According to ML-r²SCAN, Hf2NbIr in P2/c, no. 13 has a shear modulus of 59 GPa.
At the ML-r²SCAN level, Sc4Al4Ga2Pd in Cm, no. 8 shows a shear modulus of 65 GPa.